Q: What does ML-r2SCAN give for Hf2Pd3Cu3 (Pmmm)?
A: The net magnetization is 0.043 T.

Task: estimate the ML-r²SCAN+SOC result for Rb$_2$TaNb$_3$As$_2$S$_{20}$ (P$\bar{6}$c2).
Answer: spin-orbit-induced spin splitting in the valence band 0.37 meV

Task: estimate the ML-r²SCAN+rVV10 result for Sr$_5$Ca$_2$Sb$_6$ (Pnma).
Answer: energy offset between the first and second valence bands 0.002 eV

Task: estimate the ML-r2SCAN result for BiLa$_2$O$_4$F (P3$_2$).
Answer: maximum longitudinal piezoelectric strain coefficient 13.4 pC/N